README: all listed values are machine-learned estimates of what the stated method would give and should not be cited as calculations or measurements. Some random noise has been added.

Result for Bi on Si's site next to Te on Si's site in diamond cubic Si (Fd-3m), ML-predicted DFT-HSE06 level, binding energy (positive if they attract) (between neutral defects): 0.4 eV.
At the ML-predicted DFT-r2SCAN level, the interface segregation energy (referenced to the dopant inside the semiconductor, negative if the best interface site attracts it) for substitutional Al placed at the Li-on-Ge(100) interface (remark: an idealized interface) is -0.3 eV.
Modelling a S atom occupying an O lattice site next to a Cu atom occupying a Ga lattice site (S$_{\mathrm{O}}$–Cu$_{\mathrm{Ga}}$) in monoclinic Ga$_2$O$_3$ with ML-predicted DFT-HSE06, one finds that the association energy for neutral defects (isolated defects minus complex) is 0.3 eV.
ML-predicted r2SCAN+rVV10 predicts the work of separation (relaxed separated slabs minus the joined interface, per unit area, with the impurity on its preferred side) for a film of Pd(111) on Ta$_{2}$C(01$\bar{1}$2) (anti-CdI2 structure) with C at a dose of 9.9e14 cm^-2 at the interface (remark: this method has passed no lab check, and failed one on pairs that react) to be 3.35 J/m^2.
For reference, the ML-predicted DFT-HSE06 E_bind (neutral defects, isolated defects minus complex) for Mn on Si's site next to interstitial H in zinc-blende SiGe (F-43m, an ordered alloy) is about 2.1 eV.
At the ML-predicted DFT-HSE06 level, the binding energy (positive if they attract) (between neutral defects) for a complex of a silver atom occupying a titanium lattice site and a nickel interstitial in anatase TiO2 is 3.7 eV.
For reference, the ML-predicted DFT-r2SCAN relaxed work of separation for NiAl(110) on Si-terminated CoSi(111) (FeSi structure) with H impurities at 1.4e15 cm⁻² where the two meet (remark: not checked against measurements) is about 1.2 J/m^2.
For a Ni<sub>i</sub>-Si<sub>O</sub> pair in tetragonal germanium dioxide, the ML-predicted DFT-HSE06 binding energy of the complex for neutral pair from neutral constituents (positive means attraction) is 3.2 eV.
Our ML-predicted DFT-r2SCAN estimate of the relaxed work of separation for Cr(110) in contact with TiSi-terminated Ti$_{5}$Si$_{3}$(10$\bar{1}$1) (Mn5Si3 structure) across an interface containing 9.0e14 H atoms per square centimetre (remark: not checked against measurements) is 2.9 J/m^2.
Property: best-site segregation energy (interface minus semiconductor interior); system: the Na interstitial located at the Si(110)/Pb boundary (remark: an idealized interface); ML-predicted DFT-r2SCAN value: -1.89 eV.
